# Output of a DFT surrogate for real and hypothetical materials

formula, method, remark, conduction-band offset (Cd0.625Mg0.375S minus InAs) [eV]
interface of InAs with Cd0.625Mg0.375S on a (110) Si substrate, ML-HSE06 + spin-orbit coupling, this method failed a lab check, 0.49